Values estimated by a neural network

Formula & Symmetry & Functional & Remark & Predicted direct gap Eg,dir with spin-orbit coupling included [eV] \\
\hline
RhTeF5 & Immm & ML-HSE & - & 2.20 \\
Cs2K3BiBr6 & P212121 & ML-r2SCAN+rVV10 & - & 1.75 \\
Sr6Sn2Si & P-62m & ML-HSE & - & 0.34 \\
BaCu2GeS4 & C2 & ML-r²SCAN & - & 1.37 \\
Ag4ZrTe4 & I-42m & ML-r2SCAN+rVV10 & - & 1.77 \\
Ag2Ge3Te4 & C2/m & ML-HSE & - & 0.73 \\
Fr3Au2TlSb2 & Pm & ML-r2SCAN+rVV10 & - & 0.78 \\
ordered CdI0.5Br1.5 & C2/m & ML-r2SCAN+rVV10 & - & 2.83 \\
Na2AcLuTe4 & P2/m & ML-r2SCAN+rVV10 & - & 1.55 \\
La7Nb3O18 & P1 & ML-r²SCAN & - & 3.63 \\
Pb2PoO5 & C2/c & ML-r²SCAN & - & 1.59 \\
Ba3WN4 & C2/m & ML-HSE & - & 2.93 \\
Ca3MoN4 & Pmn21 & ML-r²SCAN & - & 3.00 \\
BPBr6 & Pnma & ML-HSE & - & 3.96 \\
Rb2CdSbH & P-1 & ML-r2SCAN+rVV10 & - & 1.60 \\
TlNdMo2O8 & P4/nnc & ML-HSE & 4f levels left out & 4.58 \\
ScGa3Te8Pb2 & Pnma & ML-r2SCAN+rVV10 & - & 0.91 \\
LiGa3O4At2 & Amm2 & ML-r²SCAN & - & 0.82 \\
BNb7O19 & P-6c2 & ML-HSE & - & 3.74 \\
ScVGe2O8 & P21/c & ML-r2SCAN+rVV10 & - & 1.57 \\
TaPNF7 & P21/c & ML-r2SCAN+rVV10 & - & 5.51 \\
KUO2(BO3) & C2 & ML-HSE & - & 3.81 \\
Ba2OBrF & Cmme & ML-r2SCAN+rVV10 & - & 3.45 \\
RbCuThSe3 & Cmcm & ML-HSE & - & 2.61 \\